Machine-learning estimates for known or invented materials

We ran ML-HSE06 with spin–orbit coupling on the In0.875Ga0.125As–InP heterointerface, coherently strained to (001)-oriented Al0.0625Ga0.9375Sb (remark: this method failed a lab check) and found that its VBO (In0.875Ga0.125As − InP) is 0.3 eV. When In0.125Ga0.875As/AlAs0.9375P0.0625 on AlAs(001) is calculated with ML-HSE06 with spin–orbit coupling (remark: this method failed a lab check), the VBO (In0.125Ga0.875As − AlAs0.9375P0.0625) is 0.7 eV. We ran ML-HSE06 with spin–orbit coupling on the InAs0.9375P0.0625–In0.6875Al0.3125P heterointerface, coherently strained to (001)-oriented In0.125Ga0.875As (remark: this method failed a lab check) and found that its VBO (InAs0.9375P0.0625 − In0.6875Al0.3125P) is 0.9 eV. When the In0.8125Ga0.1875As–In0.25Ga0.75As0.4375Sb0.5625 heterointerface, coherently strained to (001)-oriented InP is calculated with ML-HSE06 with spin–orbit coupling (remark: this method failed a lab check), the VBO (In0.8125Ga0.1875As − In0.25Ga0.75As0.4375Sb0.5625) is -0.5 eV. We ran ML-HSE06 with spin–orbit coupling on the In0.125Al0.875P–Zn0.9375Mg0.0625Se heterointerface, coherently strained to (110)-oriented InSb (remark: this method failed a lab check) and found that its VBO (In0.125Al0.875P − Zn0.9375Mg0.0625Se) is 0.3 eV. We ran ML-HSE06 with spin–orbit coupling on the GaP–Al0.375Ga0.625P heterointerface, coherently strained to (110)-oriented GaAs (remark: this method failed a lab check) and found that its VBO (GaP − Al0.375Ga0.625P) is 0.2 eV. We ran ML-HSE06 with spin–orbit coupling on the Al0.3125Ga0.6875As–GaAs0.8125P0.1875 heterointerface, coherently strained to (110)-oriented GaAs (remark: this method failed a lab check) and found that its VBO (Al0.3125Ga0.6875As − GaAs0.8125P0.1875) is -0.1 eV. We ran ML-HSE06 with spin–orbit coupling on Si0.0625Ge0.9375/Si0.25Ge0.75 on GaAs(001) (remark: this method failed a lab check) and found that its VBO (Si0.0625Ge0.9375 − Si0.25Ge0.75) is 0.1 eV. We ran ML-HSE06 with spin–orbit coupling on the Al0.0625Ga0.9375As0.3125P0.6875–In0.5Ga0.5P heterointerface, coherently strained to (001)-oriented GaP (remark: this method failed a lab check) and found that its VBO (Al0.0625Ga0.9375As0.3125P0.6875 − In0.5Ga0.5P) is 0.0 eV. We ran ML-HSE06 with spin–orbit coupling on the Al0.875Ga0.125Sb–GaP heterointerface, coherently strained to (001)-oriented AlAs0.9375P0.0625 (remark: this method failed a lab check) and found that its VBO (Al0.875Ga0.125Sb − GaP) is 1.0 eV. We ran ML-HSE06 with spin–orbit coupling on the In0.1875Ga0.8125N–Mg0.3125Cd0.25Zn0.4375O heterointerface, coherently strained to (0001)-oriented ZnO (remark: this method failed a lab check) and found that its VBO (In0.1875Ga0.8125N − Mg0.3125Cd0.25Zn0.4375O) is 0.3 eV. When the In0.5625Al0.4375As–In0.625Ga0.375As heterointerface, coherently strained to (110)-oriented InP is calculated with ML-HSE06 with spin–orbit coupling (remark: this method failed a lab check), the VBO (In0.5625Al0.4375As − In0.625Ga0.375As) is -0.3 eV. When the In0.5625Al0.3125Ga0.125P–GaAs heterointerface, coherently strained to (001)-oriented InP is calculated with ML-HSE06 with spin–orbit coupling (remark: this method failed a lab check), the VBO (In0.5625Al0.3125Ga0.125P − GaAs) is -0.6 eV. When the Zn0.1875Cd0.8125Se–CdS heterointerface, coherently strained to (001)-oriented InP is calculated with ML-HSE06 with spin–orbit coupling (remark: this method failed a lab check), the VBO (Zn0.1875Cd0.8125Se − CdS) is 0.6 eV. When the ZnS0.625Te0.375–Zn0.8125Cd0.125Mg0.0625S0.125Se0.875 heterointerface, coherently strained to (001)-oriented GaAs is calculated with ML-HSE06 with spin–orbit coupling (remark: this method failed a lab check), the VBO (ZnS0.625Te0.375 − Zn0.8125Cd0.125Mg0.0625S0.125Se0.875) is 0.5 eV. We ran ML-HSE06 with spin–orbit coupling on the In0.125Ga0.875As–ZnS0.5Se0.5 heterointerface, coherently strained to (001)-oriented GaAs (remark: this method failed a lab check) and found that its VBO (In0.125Ga0.875As − ZnS0.5Se0.5) is 1.1 eV.